Formula & Space group & Functional & Remark & Estimated band gap [eV] \\
\hline
orthorhombic SrCa3SnSi & Pmn2_1 & ML-HSE06 & - & 0.7 \\
Sn3MoO6 & C2/c & ML-HSE06 & - & 2.2 \\
triclinic KSr4TbDyLa(BO3)6 & P1 & ML-HSE06 & 4f levels left out & 6.4 \\
Rb4U5O16I2 & P21/c & ML-HSE06 & - & 2.4 \\